Predictions of a model fitted to DFT for possibly hypothetical materials

We ran an ML model of a dielectric-dependent hybrid + spin-orbit coupling on β-Ga2O3/β-Al1.5Ga0.5O3 on β-Al1.25Ga0.75O3(001) (remark: this method failed a lab check) and found that its CBM of the second layer relative to the first layer is 1.43 eV. When the junction between PbZr₀.₂₅Ti₀.₇₅O₃ and Sr₀.₅Pb₀.₅TiO₃, pseudomorphic on SrTiO₃(001) is calculated with an ML model of a dielectric-dependent hybrid + spin-orbit coupling (remark: this method failed a lab check), the CBM of the second layer relative to the first layer is 0.14 eV. When the junction between β-(Al₀.₂₅Ga₀.₇₅)₂O₃ and β-AlIn₀.₅Ga₀.₅O₃, pseudomorphic on β-Al₀.₅In₀.₅GaO₃(001) is calculated with an ML model of a dielectric-dependent hybrid + spin-orbit coupling (remark: this method failed a lab check), the CBM of the second layer relative to the first layer is -0.09 eV. When the junction between β-Al₀.₅In₀.₂₅Ga₁.₂₅O₃ and β-Al₁.₂₅In₀.₂₅Ga₀.₅O₃, pseudomorphic on β-Ga₂O₃(001) is calculated with an ML model of a dielectric-dependent hybrid + spin-orbit coupling (remark: this method failed a lab check), the CBM of the second layer relative to the first layer is 0.47 eV. When the junction between BaTi₀.₅Ge₀.₅O₃ and SrSn₀.₂₅Ti₀.₇₅O₃, pseudomorphic on NaTa₀.₇₅Nb₀.₂₅O₃(001) is calculated with an ML model of a dielectric-dependent hybrid + spin-orbit coupling (remark: this method failed a lab check), the CBM of the second layer relative to the first layer is -0.79 eV. We ran an ML model of a dielectric-dependent hybrid + spin-orbit coupling on β-Al0.75Ga1.25O3/β-Al0.5In0.25Ga1.25O3 on β-Al1.25Ga0.75O3(010) (remark: this method failed a lab check) and found that its CBM of the second layer relative to the first layer is -0.65 eV. When the junction between KNb₀.₅Sb₀.₅O₃ and PbHfO₃, pseudomorphic on PbSnO₃(001) is calculated with an ML model of a dielectric-dependent hybrid + spin-orbit coupling (remark: this method failed a lab check), the CBM of the second layer relative to the first layer is 0.30 eV. When the junction between Ba₀.₅Pb₀.₅SnO₃ and AgNbTe₃, pseudomorphic on KNbO₃(001) is calculated with an ML model of a dielectric-dependent hybrid + spin-orbit coupling (remark: this method failed a lab check), the CBM of the second layer relative to the first layer is 0.08 eV.